Estimated by a model fitted to DFT

We ran ML-predicted r2SCAN on Ga in interstitial configuration [0] in α-quartz SiO2 and found that its migration barrier is 0.52 eV. We ran ML-predicted HSE06 on the C_As-Cr_i complex in zinc-blende AlAs (F-43m) and found that its binding energy in the neutral charge state is 2.09 eV. When a nearest-neighbor pair of interstitial Na and Si substituting for N in w-AlN is calculated with estimated HSE06, the binding energy (positive if they attract) (Si_N(+3) + Na_i(+1) → Si_N–Na_i(+4)) is -0.7 eV. We ran surrogate HSE06 on Ti substituting for Hf and an interstitial Na atom on neighbouring sites in polar orthorhombic HfO2 and found that its binding energy (positive if they attract) (Ti_Hf(-2) + Na_i(-1) → Ti_Hf–Na_i(-3)) is 0.14 eV.